V2W3MoO17 (P-1, No. 2) / ML-DFT (r2SCAN) / shear modulus G 43 GPa